Estimated by a model fitted to DFT

{"formula": "Im-3m Cs(110) on Cmmm Ta5B6(010)", "xc": "surrogate r²SCAN+rVV10", "work of separation [J/m²]": 1.01}